Machine-learning estimates for materials that may not exist (not first-principles results):

ML-r2SCAN meta-GGA run on Bi2W3O12 (space group Pca21) finished: bulk modulus B = 65 GPa